Formula & Space group & Functional & Small-sphere absorption in water over the 400–700 nm range [μm²/μm³] \\
\hline
monoclinic LaHfSc5Al9Pd7 & Cm, no. 8 & ML-DFT (r2SCAN) & 18.2 \\